Estimates, from a fitted model

For each compound: ML-estimated thermal conductivity k [W/(cm K)]; ML-estimated Debye temperature [kelvins]
Si<sub>0.95</sub>Ga<sub>0.05</sub> 0.279 566
EuSi12Os4 0.067 438
Sn<sub>1.45</sub>Co<sub>0.55</sub>CuS<sub>4</sub> 0.0100 286
Bi4 Li4 Sr3 0.0154 191
Ca4 Nd6 O13 0.0189 400
Ca1 Cl3 Rb1 0.0156 230
Gd6 Mo3 O22 Ti2 0.0206 393
AlP<sub>0.52</sub>As<sub>0.48</sub> 0.297 445
Cl6 Li1 Mn1 0.0118 227
HoRhSb 0.102 249
Ca2 Cl6 Sr1 (I4/mmm) 0.0144 250
Bi1 Fe1 Mn1 O6 Zn1 0.0219 378
Na3AlSb2 0.0145 214
Ca<sub>1.008</sub>Mg<sub>0.984</sub>Co<sub>0.0043</sub>Ni<sub>0.0008</sub>Mn<sub>0.003</sub>C<sub>2</sub>O<sub>6</sub> (R-3) 0.057 587
As2 Cu1 0.127 296
Ga1 Na1 S2 0.0350 265
Al<sub>0.78</sub>B<sub>0.22</sub>N 0.148 970
Al3NbO7 (Fm-3m) 0.0292 696
CuCr0.51Sn1.49S4 0.0108 281
Ba1 K3 Mg5 Sb5 0.0237 237
Zn<sub>0.02</sub>Cd<sub>0.98</sub>Te 0.0374 161
Hf3 Pd3 Sb4 0.0233 256
NiBiSCl2 0.0097 201
I1 Mn1 (F-43m) 0.0186 143